| formula | space group | system | method | remark | result |
|---|---|---|---|---|---|
| Al6 As6 S1 Te3 Zn4 | P-1 | - | ML-r2SCAN+rVV10 | - | formation enthalpy -0.57 eV atom⁻¹ |
| Ir (001) on Si-terminated X1 oxyorthosilicate-type La2SiO5 (010) | - | - | ML-r2SCAN+rVV10 with HSE06 band edges | - | n-type Schottky barrier height 2.91 eV |
| HfO2–Ni3Pt interface | - | - | ML-r²SCAN | a learned potential made the glass; this method failed a lab check | eWF 4.51 eV |
| Ge1 S7 Sb4 | P-3m1 | V_{Ge} migration, ion charge: 2, path: the easiest | ML-r2SCAN+rVV10 on a learned potential's paths | - | E_m 1.29 eV |
| La1 O1 P1 Pt1 (010) | P-1 | - | ML-GGA-PBEsol | - | work function Φ 3.67 eV |
| C18H34N4O6 | P-1 | - | ML-r2SCAN+U | without LO-TO splitting | top zone-centre optical mode 3312 1/cm |
| tungsten dinitride (WN2) | Cmce | - | ML-r2SCAN+U+rVV10 | - | estimated band gap 0.94 eV |
| Ca1 Cu1 Ga2 In2 O8 | P21/m | at 300 kelvin | ML-r²SCAN | - | lattice thermal conductivity κ_l in the absence of isotopic disorder 6.5 W m-1 K-1 |
| Ba5Cu5Pb | P-6m2 | (10-11) surface | ML-RPBE | - | RPBE E_ad(CO) -0.94 eV |
| Ca2 Ge3 Si1 | Fmmm | - | ML-r²SCAN | - | ħω_p 4.53 eV |
| magnesium zirconium niobium nitride (MgZr7Nb8N16) | P-1 | - | ML-r²SCAN | - | formation enthalpy -1.53 eV atom⁻¹ |
| NiTiWO6 | P-31c | (2-1-12) surface, from the bulk band edges | ML-HSE | - | IP 8.33 eV |
| Pm3Au5 | Cmcm | (302) surface | ML-r²SCAN | - | work function Φ 3.42 eV |
| Sc2 Si1 Te5 (01-1) | P-1 | - | ML-r2SCAN+rVV10 | - | γ_surf 0.31 J m-2 |
| Hf2ZrSc15Pd12 | Ima2 | - | ML-r²SCAN | - | compression modulus 104 GPa |
| TiFeRuSi | F-43m | P on Si's site | ML-r2SCAN with HSE06 band edges | further charges may be stable | charge-state transition level (0/-1) referenced to the VBM 1.19 eV |
| Ti-Ga compound Ti5Ga3 | P63/mcm | (11-22) slab | ML-r²SCAN | - | work function Φ 4.03 eV |
| La-Sr-Mg-Al compound LaSrMgAl | F-43m | - | ML-r²SCAN | - | compression modulus 34.5 GPa |
| a-B2O3-SiO2-Al2O3-La2O3 (molar ratio 32.1:47.3:15.3:5.3) | - | - | ML-r2SCAN+rVV10 | a learned potential made the glass | Young's modulus 54 GPa |
| OsSi3 on amorphous HfO2 | - | - | ML-r²SCAN | a learned potential made the glass | unrelaxed W_ad 1.99 J m-2 |
| BaAg2Zn3 | P6/mmm | (10-12) surface | an ML model of the study of adsorption in HSE06 (starting from r2SCAN's structures) | - | adsorption energy E_ads of C at the HSE06 level 3.60 eV |
| a-Ta30Te70 | - | - | ML-r2SCAN+rVV10 | a learned potential made the glass | ΔE_form -0.25 eV atom⁻¹ |
| platinum iridium telluride (PtIrTe6) | R-3 | - | ML-r²SCAN | - | shear modulus 34.5 GPa |
| Al0.9Ge0.1O1.15/4H-SiC gate stack | - | - | ML-r2SCAN with hybrid band edges | a learned potential made the glass; this method failed a lab check | electron injection barrier 0.70 eV |